Calculated results with some random noise added

According to approximate HSE06, Si substituting for Y in cubic Y2O3 (Ia-3) has a thermodynamic charge transition level (+1/-1) from the valence band of 4.92 eV.

At the approximate HSE06 level, the nearest-neighbour pair of a single O interstitial and substitutional Hf on the Si site in α-quartz SiO2 shows a -1/-2 ionization level above the VBM of 4.08 eV.

At the approximate HSE06 level, O on As's site next to O on As's site in zinc-blende GaAs shows a binding energy at E_F = the valence band's top of -0.13 eV.

According to approximate HSE06, F at a site normally held by O paired with the H interstitial at nearest-neighbour distance in crystalline InGaZnO4, with Ga and Zn ordered in rows (remark: at or just beyond a band edge in HSE06) has an energy of the +2/0 transition above the valence band top of 3.64 eV.